Estimates, from a fitted model

Columns: ML-estimated forbidden gap [eV]; ML-estimated θ_D [K]; ML-estimated point of fusion [K]; ML-estimated polycrystalline shear modulus [GPa]
La0.001Ga0.999N = 3.36, 632, 2400, 118
Cs0.15Rb0.85Dy2Ag3Te5 = 1.24, 164, 1200, 17.5
La3B(TeO)3 = 1.55, 215, 1600, 22.8
KCeSi0.8Ge0.2S4 = 2.77, 250, 1400, 16.2
ZrS1.5O0.5 = 2.39, 347, 1800, 39.7
SmBP2O8 = 7.81, 514, 1400, 50.0
K4Ge3Ga6O17 = 4.87, 389, 1400, 33.3
H2Pd6O13 = 1.30, 395, 1100, 56
Cu2AlGaS4 = 2.90, 364, 1500, 36.2
monoclinic KIBr4 (#14) = 2.07, 111, 490, 4.69
AlLiP2S6 = 3.38, 275, 870, 15.6
Ag0.66Ba6Sn6.34S16 = 1.67, 226, 1200, 20.9
CuErMgSe3 = 2.03, 238, 1400, 27.9
Cu3Se4AsBr = 1.21, 219, 800, 19.5
Cd8Te7S0.01Se0.99 = 1.40, 161, 1300, 14.4
Zr3YBr3N4 = 2.69, 290, 1600, 32.7
BiH2SeBrO5 = 3.37, 208, 650, 13.5
CuMg0.8C0.2SNI0.04 = 2.18, 328, 1100, 27.2
Co2.9Ni0.1O4 = 1.46, 518, 1800, 74
Ga4Ag4GeSe6S4 = 2.07, 217, 1100, 18.9
DySb3S6 = 1.27, 229, 1100, 21.2
Ba1.98Sr0.02SnO4 = 3.92, 383, 2000, 56
NaInBr4O12 = 4.82, 238, 610, 14.5
cubic GaAs0.97N0.03 (#216) = 1.24, 342, 1400, 46.7